Estimates, from a fitted model

Table. ML-estimated electronic dielectric constant.
Sn0.85Si0.15O2 is 3.8
La3Ga2Te6PS4 is 8
Fe0.91Cu0.09Cr2Se4 is 14
MnBi0.07Sb1.93Te4 (#166) is 32
iodine trifluoride is 2.9
ZnBi2Se2S2 is 12
Cu1.95Zn0.94Mg0.06Ge0.37Si0.64Se4 is 7.6
Pr3Si2Br3O7 is 3.6
Zn0.68Fe0.32S is 5.8
K2Mg3Ag6Ge3Te13 is 8
Mg2CdAs2 is 11
Pb0.69Ba0.31Se is 11
AgNdSe2O8 is 3.3
AsPbC2F15 is 2.0
MnMgH6 is 4.5
Mn7GaS12 is 9
Ba3ScCoO6 is 4.3
LiSiSbO5 is 3.0
La6Nb2SbPO19 is 4.0
Al0.12Ga0.38In0.5P0.9N0.1 is 9
Sr4CsSb3S12 is 5.0
HoSnO3 (#62) is 4.5
ZrPCl is 7.2
K3HoAs2O8 is 2.8
CsBr0.03I0.97 is 3.0
Mg0.9Zn0.1As2 is 9
LiCuBiSe3 is 12
Ca0.7Er0.3MnO3 is 6.3
SrMg3Ti4O12 is 4.9
CaAlCdF7 is 2.0
Al4ZnGe3O13 is 2.8
ZrPb3O8 is 5.7